Machine-learning estimates, not calculations

## rutile GeO2, As substituting for Ge paired with Ba at a site normally held by Ge at nearest-neighbour distance
surrogate HSE06 results
complex binding energy for total charge 0: 0.95 eV